A fitted model's guesses for real and hypothetical materials.

MnBa2O4 [I41/acd, No. 142], oxygen vacancy (V_O) diffusion, ion charge: -2, path: the easiest
functional: ML-HSE06 on a learned potential's paths
migration barrier: 0.84 eV

ordered Hg0.5Mg0.5Te [P-4m2, No. 115], tellurium vacancy (V_Te) diffusion, ion charge: -2, path: the easiest
functional: ML-HSE06 on a learned potential's paths
migration barrier: 0.96 eV